Rough figures, taken from calculations and perturbed at random

approximate hybrid DFT (HSE06) predicts that fluorine incorporated on the oxygen sublattice paired with yttrium incorporated on the zirconium sublattice in monoclinic ZrO2 has a binding energy Eb for F_O^{+} + Y_Zr^{0} → (F_O–Y_Zr)^{+} (> 0 is attractive) of 0.19 eV.
approximate DFT (r2SCAN) gives interstitial iron (Fe_i) diffusion in hexagonal BN (singly positive, unpaired electrons: 3) a migration barrier within the (0 0 1) plane of 0.58 eV.
approximate hybrid DFT (HSE06) gives hafnium incorporated on the lanthanum sublattice in A-La2O3 an ε(+/-) − Ev of 5.15 eV.
approximate DFT (r2SCAN) predicts that Ta migration by the interstitial mechanism in GaN (space group P63mc) (wurtzite, charge +2, unpaired electrons: 1) has a migration barrier within the (0 0 1) plane of 1.44 eV.
approximate hybrid DFT (HSE06) predicts that aluminum incorporated on the silicon sublattice paired with nitrogen incorporated on the carbon sublattice in 3C-SiC has a binding energy Eb for Fermi level at the conduction band minimum (> 0 is attractive) of 0.77 eV.
approximate hybrid DFT (HSE06) gives phosphorus incorporated on the germanium sublattice paired with yttrium incorporated on the germanium sublattice in alpha-quartz GeO2 (space group P3_121) (remark: the host may rearrange around P_Ge–Y_Ge(-2); at or just beyond a band edge in HSE06) an Ec − ε(0/2-) of -0.28 eV.
approximate DFT (r2SCAN) predicts that interstitial tungsten (W_i) diffusion in tetragonal SnO (triply positive, unpaired electrons: 1) (remark: r2SCAN's barrier changed by +0.41 eV from the smaller supercell to the larger, so it may not be converged in the cell's size) has a migration barrier within the (0 0 1) plane of 2.26 eV.
approximate hybrid DFT (HSE06) gives the gallium–vacancy pair in diamond-cubic Ge a binding energy Eb for Ga_Ge^{-} + Va_Ge^{0} → (Ga_Ge–Va_Ge)^{-} (> 0 is attractive) of 0.67 eV.
approximate DFT (r2SCAN) gives Cu migration by the interstitial mechanism in Al2O3 (space group C2/m) (θ-phase, charge +1) a migration barrier along [0 1 0] of 0 eV.
approximate hybrid DFT (HSE06) predicts that aluminum incorporated on the gallium sublattice paired with carbon incorporated on the oxygen sublattice in monoclinic Ga2O3 has an ε(-/2-) − Ev of 4.01 eV.
approximate hybrid DFT (HSE06) predicts that Mg migration by the vacancy mechanism in HfO2 (space group Pca21) (polar orthorhombic, on Hf's site, paired with a vacancy of Hf, charge -6) (remark: The guest and the vacancy have formal charges of one sign, so they may repel, and be kept together only by the definition) has a migration barrier along [0 0 1] of 2.43 eV.
approximate hybrid DFT (HSE06) predicts that carbon incorporated on the arsenic sublattice paired with hydrogen in an interstitial position in cubic AlAs has a binding energy Eb for Fermi level at the valence band maximum (> 0 is attractive) of 1.38 eV.
approximate hybrid DFT (HSE06) gives magnesium incorporated on the silicon sublattice paired with phosphorus incorporated on the silicon sublattice in β-Si3N4 (space group P6_3/m) a binding energy Eb for neutral defects (> 0 is attractive) of 5.42 eV.
approximate hybrid DFT (HSE06) gives vacancy-mediated chlorine diffusion on the oxygen sublattice in bixbyite Sc2O3 (singly positive) (remark: At the lowest form or the saddle a carrier is only weakly bound, and spreads over much of the supercell) a three-dimensional migration energy of 2.24 eV.
approximate hybrid DFT (HSE06) gives a germanium substitutional paired with hydrogen in an interstitial position in c-Si an ε(+/-) − Ev of 0.26 eV.
approximate hybrid DFT (HSE06) gives lithium incorporated on the magnesium sublattice paired with titanium incorporated on the magnesium sublattice in rock-salt MgO an ε(0/-) − Ev of 5.06 eV.
approximate DFT (r2SCAN) gives He migration by the interstitial mechanism in WS2 (space group P63/mmc) (bulk 2H, charge 0) a migration barrier within the (0 0 1) plane of 0.81 eV.
approximate hybrid DFT (HSE06) predicts that interstitial potassium (K_i) diffusion in wurtzite AlN (singly positive) (remark: r2SCAN's barrier changed by +0.34 eV from the smaller supercell to the larger, so it may not be converged in the cell's size) has a migration barrier within the (0 0 1) plane of 0.8 eV.
approximate hybrid DFT (HSE06) predicts that lanthanum incorporated on the calcium sublattice paired with oxygen incorporated on the fluorine sublattice in CaF2 (space group Fm-3m) has an Ec − ε(+/0) of 6.18 eV.
approximate hybrid DFT (HSE06) predicts that a germanium substitutional paired with an oxygen substitutional in cubic diamond (C) has a binding energy Eb for Ge_C^{0} + O_C^{0} → (Ge_C–O_C)^{0} (> 0 is attractive) of 1.88 eV.
approximate DFT (r2SCAN) gives vacancy-mediated yttrium diffusion on the titanium sublattice in rutile TiO2 (net charge -5) (remark: The guest and the vacancy have formal charges of one sign, so they may repel, and be kept together only by the definition) a migration barrier along [0 0 1] of 2.32 eV.
approximate hybrid DFT (HSE06) gives magnesium incorporated on the hafnium sublattice paired with titanium incorporated on the hafnium sublattice in HfZrO4 (space group Pc) (compositionally ordered alloy) (remark: the host may rearrange around Mg_Hf–Ti_Hf(+2); the host may rearrange around Mg_Hf(+1); a lower state of Mg_Hf(+1) may be missing) a binding energy Eb for Mg_Hf^{+} + Ti_Hf^{+} → (Mg_Hf–Ti_Hf)^{2+} (> 0 is attractive) of 0.03 eV.
approximate hybrid DFT (HSE06) gives carbon incorporated on the oxygen sublattice paired with hydrogen in an interstitial position in c-In2O3 a binding energy Eb for neutral defects (> 0 is attractive) of 0.82 eV.
approximate hybrid DFT (HSE06) predicts that germanium incorporated on the yttrium sublattice paired with a vacant yttrium site in cubic Y2O3 (remark: Ge_Y–v_Y(-4) may not be converged) has a binding energy Eb for Ge_Y^{-} + Va_Y^{3-} → (Ge_Y–Va_Y)^{4-} (> 0 is attractive) of -0.43 eV.